# Learned estimates of DFT results for materials that may not exist

(010)-oriented orthorhombic La2NBr2F surface in #72
functional: ML-DFT-PBEsol
ionization potential: 6.18 eV

(10-13)-oriented trigonal Mg2BeZn3P4 surface in #164
functional: an ML model of the study of adsorption in HSE06+D4 (starting from r2SCAN's structures)
HSE06-D4 adsorption energy of CO: -0.65 eV

monoclinic Pb2Ti3O8 in #12, Co on the Ti site
functional: an ML model of the study of a defect (r2SCAN+rVV10, against HSE06's band edges, with one trapped carrier's self-interaction removed)
remark: further charges may be stable
defect formation energy E_f (EF at midgap, most favorable chemical potentials): -0.10 eV

CdLu deposited on amorphous HfO2
functional: ML-DFT-r2SCAN
remark: a learned potential made the glass; this method failed a lab check
Φm,eff: 3.31 eV

rhombohedral FePtZn4 in #160
functional: ML-DFT-r2SCAN
modulus of rigidity (G): 48.8 GPa

cubic ZnGa2In in #225, neutral Zn vacancy defect, Zn-rich
functional: ML-DFT-r2SCAN
ΔEf: -0.12 eV

β-AlIn0.25Ga0.75O3/β-Ga2O3 on β-AlGaO3(−201)
functional: an ML model of a dielectric-dependent hybrid + spin-orbit coupling
remark: this method failed a lab check
CBO (β-Ga2O3 − β-AlIn0.25Ga0.75O3): -0.61 eV

(010)-oriented orthorhombic DyYVSn2SbPt3 surface in #31
functional: ML-DFT-r2SCAN
surface energy: 1.33 J m-2

monoclinic K2Cs2MnCl6 in #12
functional: ML-r2SCAN+U+rVV10
predicted bandgap energy: 4.50 eV

(120)-oriented monoclinic KBa3O2 surface in #11
functional: ML-DFT-r2SCAN
vacuum work function: 2.15 eV

(110)-oriented tetragonal TiZn2Ge surface in #123
functional: ML-DFT-PBEsol
vacuum work function: 4.13 eV

Ti(0001)/ThH2-structured Pt2Si(101) interface
functional: ML-r2SCAN+rVV10
remark: this method failed a lab check
interfacial cleavage energy: 4.37 J m-2